Rough figures, taken from calculations and perturbed at random

At the approximate HSE06 level, the Y_Hf substitutional defect as a nearest neighbour of the N-on-O substitution in monoclinic HfO2 (remark: the host may rearrange around N_O–Y_Hf(+2)) shows a thermodynamic charge transition level (+3/+2) from the valence band of 1.29 eV.
According to approximate HSE06, Al_Si + V_Si complex with charge -2 in SiC (3C, unpaired electrons: 3) (remark: The lowest form has the vacancy as far from the guest as the definition allows, so they may repel, and be kept together only by the definition; If the spin changes on the way, to 1 unpaired electrons, the barrier in r2SCAN could be as low as 3.68 eV; If the spin changes on the way, to 1 unpaired electrons, the barrier in HSE06 could be as low as 3.61 eV) has a rate-limiting migration barrier (in all three dimensions) of 3.99 eV.